These calculated values have been blurred a little, so none is exact.

If you need the conduction band lineup (WSeTe measured from PtSTe) for monolayer WSeTe stacked on monolayer PtSTe, approximate r2SCAN+rVV10 with HSE06 band edges gives about 0.3 eV.
Evaluating the 3D migration barrier for V_O-mediated N_O diffusion in rock-salt MgO (Fm-3m, no. 225, singly positive) with approximate r²SCAN gives 2.85 eV.
We consider a La-on-Hf substitution neighboring a Mg-on-Hf substitution in polar orthorhombic HfO2 (Pca21, no. 29), for which the approximate PBE0 (-/0) CTL above the VBM is 1.59 eV.
Here the (4-/0) CTL above the VBM for a Sr-on-La substitution neighboring an Al monovacancy in rhombohedral LaAlO3 (remark: the host may rearrange around Sr_La–v_Al(0)) is given by approximate PBE0 as about 1.64 eV.
Approximate HSE06 with spin–orbit coupling | Al_Si at the a-Ti0.33Si0.67/Si contact (plane 3, site 1, 4 Si neighbours, sample 2) | change in electron Schottky barrier height | about 0.50 eV
In approximate r²SCAN, the 3D migration barrier associated with Cl migration by the vacancy mechanism in MgO (Fm-3m, rock-salt, on O's site, paired with a vacancy of O, charge +3) is about 2.5 eV.
Approximate HSE 3D migration barrier for Na diffusing interstitially in anatase TiO2 (I41/amd, no. 141, singly positive): 0.1 eV.
The value we adopt for the approximate r²SCAN energy change on moving the impurity from the main interface site to the Al site in the first atomic layer of In0.5Al0.5As of scandium incorporated on aluminum, gallium or indium sites at the interface between In0.5Al0.5As and the In0.5Ga0.5As(001) substrate (1.44×10¹⁴ per cm²) is about 0.08 eV.
When a C-on-N substitution neighboring an Al monovacancy in wurtzite AlN (remark: C_N–v_Al(0) can rearrange into a lower defect; C_N–v_Al can rearrange into a lower defect; v_Al can rearrange into a lower defect) is treated with approximate HSE, the pair binding energy (neutral pair from neutral constituents, energy cost of separating the pair) is 2.38 eV.
Within the approximate r²SCAN approximation, the free energy of grain boundary segregation for C in Cu at 700 K takes the value about -0.76 eV.
System: Na solute in W at 850 K; functional: approximate r²SCAN; free energy of grain boundary segregation: about -1.36 eV.
System: an oxygen divacancy in rutile TiO2 (P42/mnm, no. 136) (remark: sensitive to the host's soft mode); functional: approximate HSE; metastable (2+/3+) CTL above the VBM: about 3.30 eV.
Turning to N diffusing interstitially in rutile GeO2 (P42/mnm, no. 136, singly negative), the approximate r²SCAN 3D migration barrier amounts to 2.0 eV.
Using approximate r2SCAN+rVV10 with HSE06 band edges, we find that the E_c − E_F at the interface for the tetragonal Zr9S2(101)/trirutile MgSb2O6(101) interface (remark: this method failed a lab check: a barrier's change between two metals on one substrate) is about -0.1 eV.
The approximate HSE functional places the (+/2+) CTL below the CBM for a P substitutional neighboring the C self-interstitial in C (Fd-3m, no. 227) (remark: P_C–C_i(+1) is lower with its parts further apart) at 5.6 eV.
